Compound  Symmetry  Theory  DFT (RPBE) adsorption energy for H* [eV]
(100) Pd3CuFe2Sc3Hf3 surface  No. 44  ML-RPBE  -0.79